Estimated by a model fitted to DFT

formula & system & functional & result \\
\hline
monoclinic ZrO2 & Ca_Zr-W_Zr complex & surrogate HSE06 & binding energy (attraction positive) for Ca_Zr(0) + W_Zr(+2) → Ca_Zr–W_Zr(+2) 0.34 eV \\
monoclinic HfO2 & V_O-Na_i complex & ML-estimated HSE06 & binding energy when E_F lies at the conduction band's bottom 1.27 eV \\